Within ML-r²SCAN with HSE06 band edges, a missing O atom (VO) in La2O3 (No. 206) (remark: further charges may be stable) is found to have a transition level above valence band (+1/0) of 4.15 eV.
Within ML-r²SCAN+rVV10 with HSE06 band edges, a substitutional Al impurity at the Zn site (AlZn) in ZnBeS2 (No. 33) (remark: further charges may be stable) is found to have a transition level above valence band (+1/0) of 3.96 eV.
Within ML-DD-RSH-CAM, a substitutional Ni impurity at the vanadium site (Ni_V) in Cu3VTe4 (No. 215) (remark: further charges may be stable) is found to have a transition level above valence band (+1/0) of 0.01 eV.
Within ML-r²SCAN with HSE06 band edges, a native Hf interstitial (Hf_i) in scheelite-type HfGeO4 (remark: further charges may be stable) is found to have a transition level above valence band (+1/0) of 4.56 eV.